{"formula": "Li(110)–baddeleyite-structured ZrO2(001) interface", "xc": "ML-r2SCAN+rVV10", "remark": "this method failed a lab check", "work of separation [J m-2]": 1.56}